Approximate values: calculated results with some random noise added.

For single-layer MoTe2 on a TaN(100) electrode, we find the approximate r²SCAN+rVV10 unrelaxed work of separation W_sep to be 1.60 J m-2.
In this work, the segregation energy relative to bulk silicon for tellurium occupying Ge or Si lattice sites at the interface of germanium on (001)-oriented silicon (1.69 × 10¹⁴ atoms per square centimeter) at the approximate DFT-r2SCAN level is 0.1 eV.
The approximate r²SCAN+rVV10 result for the unrelaxed work of separation W_sep of single-layer Bi2Te3 on a RuAl(110) electrode (remark: the sheet didn't stay whole) is 1.83 J m-2.
As for a nearest-neighbor Y_{Al}–O_{i} pair in α-aluminum(III) oxide, the metastable (0/-1) level's depth below the conduction band minimum with approximate DFT-HSE06 comes out at 3.7 eV.
Approximate DFT-r2SCAN predicts the impurity segregation energy (interface minus bulk GaP) for interfacial O_i in GaP/Si(001) (1.69 × 10¹⁴ atoms per square centimeter) to be about -1.6 eV.
Checked the approximate DFT-r2SCAN Eb for Ba_{Hf} (q = +1) + Ca_{Hf} (q = 0) → (Ba_{Hf}–Ca_{Hf}) (q = +1) (energy released on pairing) for a nearest-neighbor Ba_{Hf}–Ca_{Hf} pair in monoclinic hafnium(IV) oxide (P21/c) (remark: the host may rearrange around Ba_Hf–Ca_Hf(+1); a lower state of Ba_Hf–Ca_Hf(+1) may be missing; the host may rearrange around Ba_Hf(+1); a lower state of Ba_Hf(+1) may be missing; the host may rearrange around Ca_Hf(0)) and got about 2.03 eV.
If approximate DFT-HSE06 is used for a nearest-neighbor Cl_{Te}–V_{Te} pair in cadmium(II) telluride (CdTe) (remark: the host may rearrange around Cl_Te–v_Te(-1)), the resulting metastable (0/-1) level's depth below the conduction band minimum is about 0.29 eV.
The barrier height ΦBn that approximate r²SCAN+rVV10 with HSE06 band edges assigns to monolayer WSi2N4 on PtTe2 (remark: this method failed a lab check: a barrier's change between two contacts, against spectra) is 1.55 eV.
The migration energy barrier Em parallel to the (0 0 1) plane that approximate DFT-HSE06 assigns to Si migration by the interstitial mechanism in WS2 (P63/mmc, bulk 2H, charge +2) (remark: r2SCAN's barrier changed by -0.11 eV from the smaller supercell to the larger, so it may not be converged in the cell's size) is about 1.1 eV.
We consider a nearest-neighbor V_{B}–H_{i} pair in h-boron nitride (P63/mmc), for which the approximate PBE0 (0/-1) level relative to the valence band maximum is about 1.8 eV.
Question: For the Lu3Si5/Si(001) metal-semiconductor junction, with segregated Ga (remark: this method failed its lab check), what is the barrier height ΦBp in approximate r²SCAN with HSE06 band edges? Answer: 1.00 eV.
The predicted highest saddle-point energy for solute jumps for vacancy-mediated Hf diffusion on the Ga sublattice in gallium monophosphide (GaP) (-2 charge state), using approximate DFT-HSE06, is 0.3 eV.
Approximate DFT-HSE06 (+1/0) level relative to the valence band maximum for F on O's site next to N on O's site in alpha-Al2O3 (R-3c): 2.60 eV.
Modelling P6/mmm YGa2(0001) on P63/mmc C(0001) with approximate r²SCAN+rVV10, one finds that the interfacial work of separation is about 1.41 J m-2.
Within the approximate DFT-r2SCAN approximation, the Qd for Pd migration by the vacancy mechanism in Ru (P63/mmc, hcp, on Ru's site, paired with a vacancy of Ru) takes the value 5.1 eV.
Note on a nearest-neighbor N_{O}–Sc_{Hf} pair in monoclinic hafnium(IV) oxide (P21/c): Eb for neutral pair from neutral constituents (energy released on pairing) with approximate DFT-HSE06 is about 1.7 eV.
Here the (-1/-3) level's depth below the conduction band minimum for a nearest-neighbor Si_{Zr}–Y_{Zr} pair in baddeleyite (zirconium(IV) oxide) (remark: some electrons of Si_Zr–Y_Zr(-3) may be the host's own) is given by approximate DFT-HSE06 as about -0.2 eV.
